Formula  Space group  System  Method  Remark  Result
Cs₈(NO₂)(N₃)₇  Pc, No. 7  nitrogen on the cesium site, at the chemical potential limit most favorable to the defect  ML-r²SCAN with HSE06 band edges  further charges may be stable  formation energy with Fermi level at valence band top (charge -1) 5.37 eV
V4Au2CN  P-3m1  -  ML-r2SCAN meta-GGA  -  density 10.6 g/cm³